Rough figures, taken from calculations and perturbed at random.

In the approximate r²SCAN description of the GaP/Si(001) heterojunction with Li incorporated interstitially at the interface (0.84×10¹⁴ cm⁻²), the energy of segregation from the silicon interior to the interface is about 0.0 eV.
With the approximate r²SCAN functional, the bulk-to-interface segregation energy ΔE_seg (In0.25Ga0.75N bulk reference) for S substituting for N at the In0.25Ga0.75N/GaN(0001) heterointerface (0.95×10¹⁴ cm⁻²) works out to about -0.21 eV.
System: B in place of Al or Ga at the interface of Al0.25Ga0.75N on GaN(0001) (2.85×10¹⁴ per cm²); functional: approximate HSE06; bulk-to-interface segregation energy ΔE_seg (Al0.25Ga0.75N bulk reference): 0.03 eV.
Within approximate HSE06, the bulk-to-interface segregation energy ΔE_seg (In0.5Al0.5P bulk reference) for substitutional Zn on the Al, Ga or In site at the In0.5Al0.5P/In0.5Ga0.5P(001) heterointerface (1.55×10¹⁴ cm⁻²) comes to -0.1 eV.
The approximate HSE06 bulk-to-interface segregation energy ΔE_seg (InP bulk reference) for F as an interstitial at the interface of In0.5Ga0.5As on InP(001) (1.43×10¹⁴ per cm²) is -0.2 eV.
Method: approximate r²SCAN; property: bulk-to-interface segregation energy ΔE_seg (In0.5Al0.5P bulk reference); structure: Te substituting for P at the In0.5Al0.5P/In0.5Ga0.5P(001) heterointerface (1.55×10¹⁴ cm⁻²); value: -0.07 eV.
Question: For Al in place of Ge or Si at the interface of Si0.5Ge0.5 on Si(111) (1.95×10¹⁴ per cm²) (remark: the alloy is an ordered stand-in), what is the bulk-to-interface segregation energy ΔE_seg (Si0.5Ge0.5 bulk reference) in approximate r²SCAN? Answer: about 0.1 eV.
The entry for Se substituting for As at the In0.25Ga0.75As/GaAs(001) heterointerface (1.56×10¹⁴ cm⁻²) records the approximate r²SCAN bulk-to-interface segregation energy ΔE_seg (In0.25Ga0.75As bulk reference) as 0.0 eV.
Q: What is the approximate r²SCAN bulk-to-interface segregation energy ΔE_seg (In0.25Ga0.75As bulk reference) for H as an interstitial at the interface of In0.25Ga0.75As on GaAs(001) (1.56×10¹⁴ per cm²)? A: about 0.1 eV.
System: the Si0.75Ge0.25/Si(001) heterostructure with an interfacial Ge or Si atom replaced by Te (1.69×10¹⁴ cm⁻²) (remark: the alloy is an ordered stand-in); functional: approximate HSE06; bulk-to-interface segregation energy ΔE_seg (Si0.75Ge0.25 bulk reference): about -0.1 eV.
The approximate r²SCAN result for the energy of segregation from the silicon interior to the interface of O_i at the Ge/Si(001) heterointerface (1.69×10¹⁴ cm⁻²) (remark: a nearly equal site gives another shift) is about -0.1 eV.
Evaluating the energy of segregation from the silicon interior to the interface for the Si0.75Ge0.25/Si(110) heterostructure with an interfacial Ge or Si atom replaced by Ga (1.19×10¹⁴ cm⁻²) (remark: the alloy is an ordered stand-in) with approximate r²SCAN gives -0.10 eV.
We report the approximate r²SCAN bulk-to-interface segregation energy ΔE_seg (Si0.75Ge0.25 bulk reference) for N in place of Ge or Si at the interface of Si on Si0.75Ge0.25(001) (0.83×10¹⁴ per cm²) (remark: another sort of site lies lower; the alloy is an ordered stand-in; a nearly equal site gives another shift) as 0.1 eV.
Within the approximate HSE06 approximation, the bulk-to-interface segregation energy ΔE_seg (In0.5Al0.5As bulk reference) for substitutional Mg on the Al, Ga or In site at the In0.5Al0.5As/In0.5Ga0.5As(001) heterointerface (1.44×10¹⁴ cm⁻²) takes the value -0.09 eV.
[approximate r²SCAN] The bulk-to-interface segregation energy ΔE_seg (Si0.5Ge0.5 bulk reference) for the Si0.5Ge0.5/Si(110) heterojunction with Cl incorporated interstitially at the interface (0.6×10¹⁴ cm⁻²) (remark: the alloy is an ordered stand-in) is 0.10 eV.
